{"compound": "pyrite-type copper disulfide", "system": "(100) surface", "method": "ML-DFT-r2SCAN", "E_vac − E_F [eV]": 5.30}
{"compound": "a-Sn4Ge49Te47", "method": "ML-r²SCAN+rVV10", "remark": "a learned potential made the glass", "gravimetric density [g/cm³]": 5.57}
{"compound": "AlSi deposited on a-HfO2, with 2 O/nm² at the interface", "method": "ML-DFT-r2SCAN", "remark": "a learned potential made the glass", "work of separation W_sep without relaxation [J m-2]": 2.97}
{"compound": "magnesium tungsten oxide Mg2W3O8", "space_group": "P6_3mc, no. 186", "system": "W vacancy (V(W))", "method": "ML-r²SCAN with HSE06 band edges", "remark": "further charges may be stable", "E(+/0) - E_VBM [eV]": 0.97}
{"compound": "H-terminated diamond(111)/Cu2Sb interface", "method": "ML-DFT-r2SCAN", "interfacial energy [J m-2]": -0.45}
{"compound": "PbFe2F6", "space_group": "P21/c", "method": "ML-r²SCAN+U", "predicted bandgap [eV]": 2.82}
{"compound": "CaRh2B2", "space_group": "I4/mmm", "system": "(110) surface", "method": "ML-DFT-r2SCAN", "surface energy σ [J m-2]": 1.72}
{"compound": "InxAl1−xAs (x = 0.625)/In0.125Al0.25Ga0.625As0.125Sb0.875 heterojunction, (110) orientation, at the in-plane lattice constant of InP", "method": "ML-HSE06 with spin–orbit coupling", "remark": "this method failed a lab check", "valence-band edge of the first layer above that of the second layer [eV]": -0.91}
{"compound": "Si(001)/YPd3 interface, with Y segregation", "method": "ML-r²SCAN with HSE06 band edges", "remark": "this method failed a lab check", "E_c − E_F at the interface [eV]": 0.44}
{"compound": "magnesium platinum selenide Mg2PtSe3", "space_group": "Cmc2_1, no. 36", "method": "ML-r²SCANh", "remark": "without LO-TO splitting", "highest optical phonon frequency at Γ [cm^-1]": 311}
{"compound": "Ni(111) on a Mo-terminated SrMoO3(001) (cubic perovskite type) substrate", "method": "ML-r²SCAN+rVV10", "remark": "this method failed a lab check", "interfacial cleavage energy [J m-2]": 2.37}
{"compound": "Bi(AsF6)F2", "space_group": "P2_1/m, no. 11", "method": "ML-r²SCAN+rVV10", "remark": "without LO-TO splitting", "highest optical phonon frequency at Γ [cm^-1]": 743}